Surrogate-model predictions

We ran surrogate HSE06 on P incorporated on the O sublattice complexed with S incorporated on the O sublattice in α-quartz SiO2 (remark: shallow levels aren't counted) and found that its trap level Et − Ev (2+/+) is 1.47 eV.